IrSn in contact with InAs (001) / ML-r2SCAN meta-GGA / interfacial energy σ: 0.77 J m⁻²
MgIn on 3C-SiC(001) / ML-r2SCAN meta-GGA / interfacial energy σ: 1.71 J m⁻²
Ir2P in contact with GaAs (110) / ML-r2SCAN meta-GGA / interfacial energy σ: 0.88 J m⁻²
TiSi in contact with AlN (000-1) / ML-r2SCAN meta-GGA / interfacial energy σ: 2.26 J m⁻²
GdSi2 in contact with BAs (001) / ML-r2SCAN meta-GGA / interfacial energy σ: -0.14 J m⁻²
V2Ga5 in contact with Si (110), with In segregated at the interface / ML-r2SCAN meta-GGA / interfacial energy σ: 1.07 J m⁻²
YPt2 in contact with AlSb (001) / ML-r2SCAN meta-GGA / interfacial energy σ: 0.15 J m⁻²
HfNi2Si2 in contact with CdS (0001) / ML-r2SCAN meta-GGA / interfacial energy σ: 0.28 J m⁻²
ScGa3 on ZnO(10-10) / ML-r2SCAN meta-GGA / interfacial energy σ: -2.49 J m⁻²
ErPt3 in contact with CdTe (110) / ML-r2SCAN meta-GGA / interfacial energy σ: 0.62 J m⁻²
ZrGe2 in contact with SiGe (001) / ML-r2SCAN meta-GGA / interfacial energy σ: 0.96 J m⁻²
MoIr3 on InAs(110) / ML-r2SCAN meta-GGA / interfacial energy σ: 1.35 J m⁻²
V3Rh in contact with ZnTe (110) / ML-r2SCAN meta-GGA / interfacial energy σ: 1.34 J m⁻²
ZrW2 in contact with GaN (0001) / ML-r2SCAN meta-GGA / interfacial energy σ: -1.40 J m⁻²
Nb3Sb in contact with Si (110) / ML-r2SCAN meta-GGA / interfacial energy σ: 0.53 J m⁻²
TaN in contact with CdZnTe2 (110) / ML-r2SCAN meta-GGA / interfacial energy σ: -0.25 J m⁻²